These calculated values have been blurred a little, so none is exact.

If approximate DFT (r2SCAN) is used for Sb substituting for Ge or Si at the Si₀.₇₅Ge₀.₂₅/Si(110) heterointerface (2D concentration of 1.19×10¹⁴ atoms per cm²) (remark: the alloy is an ordered stand-in), the resulting dopant segregation energy (interface minus Si bulk) is 0.0 eV.
The table lists the approximate hybrid DFT (HSE06) metastable (+1/0) donor level below the conduction band for the (In_Zn–Hᵢ) defect complex in SeZn as 1.98 eV.
Checked the approximate r2SCAN (Ansatz, unrelaxed) shift in the Schottky barrier for electrons for interstitial boron occupying a film void with no near neighbours (site 2) in model 12 of the amorphous Ti₀.₅₀(Si,Ge)0.50-on-Si₀.₅Ge₀.₅ contact and got about -0.13 eV.
In approximate HSE06 (VASP, unrelaxed, k points: 2), the shift in the Schottky barrier for electrons associated with an amorphous Ti₀.₅₀Si₀.₅₀ contact on Si (sample 2) with Ga in place of the Si atom at site 5 in the film (adjacent to 6 Ti and 3 Si) is 0.01 eV.
Using approximate r2SCAN+rVV10 with HSE06 band edges, we find that the band offset VBM(film) − VBM(substrate) for a film of cubic ZnAl₂O₄(100) on L-Mg₂NF(001) is about -2.31 eV.
When Te substituting for Ge or Si at the Si₀.₇₅Ge₀.₂₅/Si(110) heterointerface (2D concentration of 1.19×10¹⁴ atoms per cm²) (remark: the alloy is an ordered stand-in) is treated with approximate DFT (r2SCAN), the energy for Si-site substitution in the Si₀.₇₅Ge₀.₂₅ interior with respect to the main interfacial site is about 0.07 eV.
This section concerns the (Li_Be–Hᵢ) defect complex in wurtzite BeO (P6₃mc), whose pairing energy (positive = bound) for Li_Be⁻¹ + Hᵢ⁻¹ -> (Li_Be–Hᵢ)⁻² in approximate PBE0 is 0.0 eV.
With the approximate DFT (r2SCAN) functional, the impurity segregation energy (interface minus bulk GaAs) for N incorporated on the As sublattice at the AlAs-on-GaAs(001) interface (2D concentration of 1.56×10¹⁴ atoms per cm²) works out to about -1.2 eV.
Within the approximate r2SCAN (VASP, on a learned potential's structure, cutoff ev: 450, mesh ang: 32, semicore: True) approximation, the energy of segregation per defect for a (11-23) grain boundary in Ru with its roomy atom taken out and O for its tight atom takes the value -1.1 eV.
The approximate r2SCAN (Ansatz, on a learned potential's structure, coarse mesh, spin orbit: True) data give the energy of segregation per defect for the tungsten Σ5(100) twist boundary with interstitial nitrogen at site 2 as -3.31 eV.
